Estimates for ideal, clean interfaces

Sc₃InN(110) [Pm3̄m] on Hf₂Te(001) [C2/m] by ML-predicted r2SCAN+rVV10 → work of separation 1.38 J/m²
Lu(101̄1) [P6₃/mmc] on TiSb₂(101) [I4/mcm] by ML-predicted r2SCAN+rVV10 → work of separation 2.65 J/m²
SiC(110) [F4̄3m] on Gd₂O₃(110) [Ia3̄] by ML-predicted r2SCAN+rVV10 → work of separation 1.84 J/m²
Pm-3m SrTl(111) on Fm-3m NbN(100) by ML-predicted r2SCAN+rVV10 → work of separation 1.22 J/m²
Pd₂B(110) [Pnnm] on Ba₂ZnN₂(101) [I4/mmm] by ML-predicted r2SCAN+rVV10 (remark: this method failed a lab check: work of separation) → work of separation 1.95 J/m²
CuSe₂(010) [Pnnm] on SnNb₂O₆(100) [C2/c] by ML-predicted r2SCAN+rVV10 (remark: this method failed a lab check: work of separation) → work of separation 0.3 J/m²
MgAl₂C₂(101̄1) [P3̄m1] on Na₄OI₂(001) [I4/mmm] by ML-predicted r2SCAN+rVV10 → work of separation 0.24 J/m²
TiTc(100) [Pm3̄m] on Cu(100) [Fm3̄m] by ML-predicted r2SCAN+rVV10 → work of separation 3.49 J/m²
PtSe₂(0001) [P3̄m1] on SrSi₆N₈(110) [Imm2] by ML-predicted r2SCAN+rVV10 (remark: this method failed a lab check: work of separation) → work of separation 0.48 J/m²
Zr₂InN(0001) [P6₃/mmc] on SrTl(111) [Pm3̄m] by ML-predicted r2SCAN+rVV10 → work of separation 2.49 J/m²
CdS(110) [F4̄3m] on Zn₂SnO₄(001) [Imma] [spinel (100)] by ML-predicted r2SCAN+rVV10 → work of separation 1.15 J/m²
interface between Ir(001) and BaF₂(110) by ML-predicted r2SCAN+rVV10 (remark: this method failed a lab check: a work of adhesion's change between two substrates) → work of separation 0.56 J/m²
NbN(101̄2) [P6̄m2] on VIr₃(100) [Pm3̄m] by ML-predicted r2SCAN+rVV10 → work of separation 5.03 J/m²
Hf(101̄0) [P6₃/mmc] on Ta₃Al₂C(100) [P4₁32] by ML-predicted r2SCAN+rVV10 → work of separation 4.79 J/m²
CoPt(101) [P4/mmm] on TbTe(100) [Fm3̄m] by ML-predicted r2SCAN+rVV10 → work of separation 2.28 J/m²
CrB₄(001) [Pnnm] on TiO₂(110) [P4₂/mnm] by ML-predicted r2SCAN+rVV10 (remark: this method failed a lab check: work of separation) → work of separation 1.56 J/m²
BaZnOS(010) [Cmcm] on CaUO₄(011̄2) [R3̄m] by ML-predicted r2SCAN+rVV10 → work of separation 0.78 J/m²
TiO(201̄) [C2/m] on KGa₃(112) [I4̄m2] by ML-predicted r2SCAN+rVV10 (remark: this method failed a lab check: work of separation) → work of separation 1.61 J/m²
YCo₅(101̄0) [P6/mmm] on ZnAl₂S₄(100) [Fd3̄m] by ML-predicted r2SCAN+rVV10 (remark: this method failed a lab check: work of separation) → work of separation 1.89 J/m²
Hf₂Si(211) [I4/mcm] on PtSi(100) [Pnma] by ML-predicted r2SCAN+rVV10 → work of separation 3.61 J/m²
BaNb₄O₆(001) [P4/mmm] on RbCaF₃(100) [Pm3̄m] by ML-predicted r2SCAN+rVV10 (remark: this method failed a lab check: work of separation) → work of separation 0.88 J/m²
TaC(100) [Fm3̄m] on CaMg₂As₂(0001) [P3̄m1] by ML-predicted r2SCAN+rVV10 (remark: this method failed a lab check: work of separation) → work of separation 0.92 J/m²
Pnma BaCu2S2(101) on Fd-3m Ge(111) by ML-predicted r2SCAN+rVV10 → work of separation 1.48 J/m²
Ag(110) [Fm3̄m] on Ge₂ON₂(110) [Cmc2₁] by ML-predicted r2SCAN+rVV10 (remark: this method failed a lab check: work of separation) → work of separation 1.38 J/m²
Fm-3m Pd(110) on Pnma Sb2Se3(101) by ML-predicted r2SCAN+rVV10 (remark: this method failed a lab check: work of separation) → work of separation 2.42 J/m²
Pd(100) [Fm3̄m] on Co₂FeAl(111) [Fm3̄m] by ML-predicted r2SCAN+rVV10 → work of separation 3.84 J/m²
YSi₂(001) [I4₁/amd] on FeGa₃(001) [P4₂/mnm] by ML-predicted r2SCAN+rVV10 (remark: this method failed a lab check: work of separation) → work of separation 2.16 J/m²
I41/amd Sn(110) on Fd-3m LuIr2(110) by ML-predicted r2SCAN+rVV10 → work of separation 3.27 J/m²
Sr(111) on HfSi2(101) (C49 structure) by ML-predicted r2SCAN+rVV10 (remark: this method has passed no lab check, and failed one on pairs that react) → work of separation 1.83 J/m²
Ga₂O₃(0001) [R3̄c] on Cs₂TeBr₆(111) [Fm3̄m] by ML-predicted r2SCAN+rVV10 → work of separation 0.38 J/m²
CrSb(101̄0) [P6₃/mmc] on MgO₂H₂(0001) [P3̄m1] by ML-predicted r2SCAN+rVV10 (remark: this method failed a lab check: work of separation) → work of separation 0.22 J/m²
Ag(110) [Fm3̄m] on NdZn(110) [Pm3̄m] by ML-predicted r2SCAN+rVV10 → work of separation 2.15 J/m²